According to ML-r2SCAN+rVV10, Ge2Se3 (R-3) has an isotope-pure κph at T = 300 K, averaged over directions (BTE, r2SCAN) of 1.33 W/m-K.

According to ML-r2SCAN meta-GGA, Cu3PdZn4 (P4/mmm) has a bulk modulus B of 140 GPa.

At the ML-r2SCAN+U level, TlCoCrF6 (P-31c) shows an effective mass of holes of 10.4 m_0.

At the ML-r2SCAN+rVV10 level, monolayer PtS2 on Mo(100) shows an unrelaxed work of adhesion of 4.59 J/m2.

According to ML-r2SCAN+rVV10, C14H17HfO3 (Cc) has an effective mass of holes of 14.7 m_0.

According to ML-HSE06 hybrid DFT, interstitial F in RbY3F10 (Fm-3m) (remark: further charges may be stable) has a (-/0) charge transition level above the VBM of 1.79 eV.

At the ML-r2SCAN meta-GGA level, the (21-31) surface of Ca3Al2O6 (R3c) shows an ionization potential (IP) of 4.63 eV.

At the ML-r2SCAN+U level, SrCrGeO6 (R3m) (300 K) shows a phonon thermal conductivity of the isotopically pure crystal of 3.4 W/m-K.

According to an ML model of a learned potential, Al0.5Si0.38La0.12O1.19N0.33 glass has a dens. of 3.36 g/cm3.

According to ML-r2SCAN+rVV10, the ilmenite-type CaSnO3(10-14)/InSe(0001) (P63/mmc) interface (remark: this method failed a lab check) has an interface separation energy of 0.34 J/m2.

According to ML-r2SCAN meta-GGA, InZr3F15 (R-3c) has a static dielectric constant of 10.0.

According to ML-r2SCAN meta-GGA, CsMnO4 (Pca21) has an effective mass of holes of 16.5 m_0.

At the ML-r2SCAN meta-GGA level, neutral V_Zn in Zn3Fe (Pm-3m) (Zn-rich growth conditions) shows a defect formation energy of 0.66 eV.

At the ML-r2SCAN meta-GGA level, a (10-12)-oriented surface of Fe2Ag (P-3m1) shows a surface energy γ of 1.60 J/m2.

According to ML-r2SCAN+rVV10 with HSE06 band edges, a film of MnTiO3(10-14) on hexagonal MoTe2(0001), coincidence cell 2 has a ΔEv (MnTiO3 relative to MoTe2) of -1.26 eV.

At the ML-r2SCAN meta-GGA level, glassy Ti51W43Si6 (remark: a learned potential made the glass) shows an energy of formation of 0.11 eV per atom.

At the ML-r2SCAN meta-GGA level, Mg4AsNI2 (I-4) shows an effective mass of holes of 2.18 m_0.

According to ML-r2SCAN+rVV10, Ca2LaBi5 (I4/mmm) has a formation enthalpy of -0.73 eV per atom.

According to ML-r2SCAN meta-GGA, Sc2MnNb10Si11 (Fmmm) has a room-temperature resistivity of 89 uOhm cm.

At the ML-r2SCAN meta-GGA level, YScGe2O7 (C2) shows an effective mass of holes of 3.17 m_0.

According to ML-r2SCAN meta-GGA, K3Ca3Ni4Ge4S4 (P-3m1) has a predicted bandgap of 0.00 eV.

At the ML-r2SCAN+rVV10 level, the hexagonal La(0001)/K2PtCl6(111) interface (remark: this method failed a lab check) shows an interface separation energy of 2.40 J/m2.

According to ML-r2SCAN meta-GGA, Ca2Pt3CuSi4 (P-4m2) has a rigidity modulus of 44.0 GPa.

At the ML-r2SCAN+U and HSE06 level, Li2CdBr4 (R-3m) shows a high-frequency dielectric constant ε∞ of 3.33.

According to ML-r2SCAN meta-GGA, Sr3CoNbN4 (P21/c) has a CBM effective mass of 2.12 m_0.

At the ML-r2SCAN meta-GGA level, YCuMo2O8 (P1) shows an effective mass of holes of 4.7 m_0.

At the ML-r2SCAN+rVV10 with HSE06 band edges level, a Bi(0001)/Y2SiO5(−111) (X2 oxyorthosilicate type) stack shows an n-SBH of 3.33 eV.

At the ML-r2SCAN meta-GGA level, the amorphous SiO2/HfO2 interface modified by an oxide layer of 75 at.% W and 25 at.% Sc on a cation basis (remark: a learned potential made the glass; this method failed a lab check; the HfO2 is largely crystalline) shows a threshold voltage shift ΔVth of -0.156 V.

At the ML-r2SCAN+rVV10 with HSE06 band edges level, V_Si in CsSi3As3 (Pnma) (remark: further charges may be stable) shows a (0/+) charge transition level above the VBM of 0.28 eV.

At the ML-r2SCAN+rVV10 level, ZrNbMoS5 (P-1) shows a predicted bandgap of 0.00 eV.

At the ML-r2SCAN+rVV10 with HSE06 band edges level, the Td-MoTe2–PdS2 monolayer interface (remark: this method failed a lab check) shows an n-SBH of 0.85 eV.

At the ML model of the study of adsorption in HSE06 (starting from r2SCAN+rVV10's structures) level, a (11-20)-oriented surface of Al4Zr3V5 (P-3m1) shows an E_ads of CO (HSE06) of -2.93 eV.